Learned estimates of DFT results for possibly hypothetical materials (not first-principles results):

With ML-r²SCAN, we obtain for Vac_{Mg} (q = 0) in MgBPt2 (space group Fm-3m) (Mg-rich) a formation energy of 1.2 eV.
With ML-r²SCAN, we obtain for Vac_{U} (q = 0) in U2Pt2Cd (space group P4/mbm) (U-rich) a formation energy of 2.5 eV.
With ML-r²SCAN, we obtain for Vac_{Mg} (q = 0) in MgCo3C (space group Pm-3m) (Mg-rich) a formation energy of 2.6 eV.
Calculations on a neutral N vacancy in Zr2Re7N14 (space group Cmcm) (N-rich) with ML-r²SCAN yield a formation energy of 0.6 eV.
Calculations on Vac_{O} (q = 0) in Bi2Mo2O9 (space group Pbcn) (O-rich) with ML-r²SCAN yield a formation energy of 3.5 eV.
With ML-r²SCAN, we obtain for Vac_{Cu} (q = 0) in cubic Laves phase MgCu2 (Cu-rich) a formation energy of 1.1 eV.
Calculations on Vac_{Au} (q = 0) in AgAu4Zn8 (space group P2/m) (Au-rich) with ML-r²SCAN yield a formation energy of 0.8 eV.
With ML-r2SCAN+U, we obtain for Vac_{Ti} (q = 0) in Y2ZnTiO6 (space group P21/c) (Ti-rich) a formation energy of 14.3 eV.
With ML-r²SCAN, we obtain for Vac_{Nb} (q = 0) in Li3NbO4 (space group P2/c) (Nb-rich) a formation energy of 13.9 eV.
Calculations on Vac_{Ni} (q = 0) in ScNi3 (space group Pm-3m) (Ni-rich) with ML-r²SCAN yield a formation energy of 1.2 eV.
With ML-r²SCAN, we obtain for a neutral N vacancy in Sc6Al2N (space group P-3m1) (N-rich) a formation energy of 4.5 eV.
With ML-r²SCAN, we obtain for Vac_{Sr} (q = 0) in Sr2ScRuO6 (space group P-1) (Sr-rich) a formation energy of 8.2 eV.
With ML-r²SCAN, we obtain for Vac_{Ti} (q = 0) in Ti6Al4FeNiC2 (space group Fd-3m) (Ti-rich) a formation energy of 3.7 eV.
With ML-r²SCAN, we obtain for Vac_{Ag} (q = 0) in AgCd2GaTe4 (space group I-42m) (Ag-rich) a formation energy of 0.7 eV.
With ML-r2SCAN+rVV10, we obtain for Vac_{Zr} (q = 0) in Sr3ZrSe5 (space group Cmcm) (Zr-rich) a formation energy of 6.8 eV.
Calculations on Vac_{O} (q = 0) in La2TiO5 (space group Pnma) (O-rich) with ML-r²SCAN yield a formation energy of 5.8 eV.